Estimates, from a fitted model

For each compound: ML-estimated highest optical phonon frequency [cm⁻¹]; ML-estimated Debye temperature [K]
TiFeBi0.77Sm0.23PbO6 716 330
Ba2CoMo3W4O24 1023 310
CoSO3 1076 430
Ni4Sb2O9 728 520
Mn0.79Fe0.21CO3 1470 500
Sr2Fe0.41Ni0.59Te0.91O6 753 410
Sn0.99Si0.01 179 200
Ti3PdS 409 330
Fe0.1Sc1.9O3 [No. 206] 694 670
K2ZrI6 200 120
Be2Zn6Ag6Te3S17 523 250
Tl2PdBr4 226 110
P2SeO4 1243 270
FeSeCl 339 220
RbNb(SiO3)3 1156 480
LaGa3B4O12 1346 540